{"formula": "K2Sm2IrO7", "sg": "R-3c", "xc": "ML-hybrid DFT (HSE06)", "electronic permittivity": 4.4}
{"formula": "ZrSn6F16", "sg": "C2/c", "xc": "ML-r2SCAN and r2SCAN+rVV10", "electronic permittivity": 3.2}
{"formula": "BiSeB3O7", "sg": "Aem2", "xc": "ML-hybrid DFT (HSE06)", "electronic permittivity": 3.9}
{"formula": "Na2PaTl2InPb2S10", "sg": "P-1", "xc": "ML-DFT (r2SCAN)", "electronic permittivity by r2SCAN": 7.3}
{"formula": "Rb3LaNp2Te6", "sg": "R3", "xc": "ML-DFT (r2SCAN)", "electronic permittivity": 6.0}
{"formula": "BeGaSiO4(OH)", "sg": "P21/c", "xc": "ML-DFT (r2SCAN)", "electronic permittivity": 3.0}
{"formula": "Ga3AsSe3", "sg": "R3m", "xc": "ML-DFT (r2SCAN)", "electronic permittivity by r2SCAN": 8}
{"formula": "MgHgCd2Se4", "sg": "I-42m", "xc": "ML-r2SCAN and r2SCAN+rVV10", "electronic permittivity": 6.5}
{"formula": "Sr3MoO6", "sg": "P-42m", "xc": "ML-hybrid DFT (HSE06)", "electronic permittivity": 3.6}
{"formula": "WO(PO4)", "sg": "P2_1", "xc": "ML-hybrid DFT (HSE06)", "electronic permittivity": 4.0}
{"formula": "CoInTiS3", "sg": "P2_1/m", "xc": "ML-r2SCAN and PBEsol+U", "electronic permittivity": 16}
{"formula": "AlPaBr6Cl2", "sg": "Pm", "xc": "ML-DFT (r2SCAN)", "electronic permittivity by r2SCAN": 3.1}
{"formula": "RbK2YV2O8", "sg": "P-3m1", "xc": "ML-DFT (r2SCAN)", "electronic permittivity": 3.1}
{"formula": "AgGaSeS", "sg": "Cc", "xc": "ML-DFT (r2SCAN)", "electronic permittivity by r2SCAN": 7.0}
{"formula": "Sm7Gd3NbH7O21", "sg": "P-1", "xc": "ML-hybrid DFT (HSE06)", "electronic permittivity": 3.6}
{"formula": "BaAg2TiSe4", "sg": "Pnma", "xc": "ML-DFT (r2SCAN)", "electronic permittivity": 7.4}
{"formula": "Fr2ScGa7Ag6O16", "sg": "P-1", "xc": "ML-r2SCAN and r2SCAN+rVV10", "electronic permittivity": 4.3}
{"formula": "LAO", "sg": "Pnma", "xc": "ML-PBE0", "electronic permittivity": 4.1}
{"formula": "S3Si2O13", "sg": "P31m", "xc": "ML-r2SCAN+U", "electronic permittivity": 2.4}
{"formula": "Ga2Sn2O5", "sg": "Pbcn", "xc": "ML-PBEsol+U", "electronic permittivity": 5.2}
{"formula": "AgCuV2O6", "sg": "C2/c", "xc": "ML-hybrid DFT (HSE06)", "electronic permittivity": 5.3}
{"formula": "Na2ScAsS4", "sg": "R-3m", "xc": "ML-DFT (r2SCAN)", "electronic permittivity by r2SCAN": 7.5}
{"formula": "CrTiTaO6", "sg": "P-42_1m", "xc": "ML-HSE06, on the structure from r2SCAN+U", "electronic permittivity": 5.4}
{"formula": "AmVO4", "sg": "I4_122", "xc": "ML-hybrid DFT (HSE06)", "electronic permittivity": 4.2}
{"formula": "NaRb2PdF5", "sg": "P2_1/m", "xc": "ML-DFT (r2SCAN)", "electronic permittivity": 2.3}
{"formula": "W2SeS3", "sg": "P-6m2", "xc": "ML-r2SCAN and r2SCAN+rVV10", "electronic permittivity": 11}
{"formula": "K3CdH5", "sg": "I4/mcm", "xc": "ML-r2SCAN0", "electronic permittivity": 2.8}
{"formula": "radium carbonate", "sg": "Cmcm", "xc": "ML-DFT (r2SCAN)", "electronic permittivity by r2SCAN": 2.7}
{"formula": "Ga32O47Te", "sg": "C2", "xc": "ML-DFT (r2SCAN)", "electronic permittivity": 4.0}
{"formula": "Tl2Mn2VSe4", "sg": "C2/m", "xc": "ML-DFT (r2SCAN)", "electronic permittivity": 9}
{"formula": "TbAsS2", "sg": "P2_1/c", "xc": "ML-DFT (r2SCAN)", "electronic permittivity": 10}
{"formula": "PrOI", "sg": "P4/nmm", "xc": "ML-DFT (r2SCAN)", "electronic permittivity by r2SCAN": 4.5}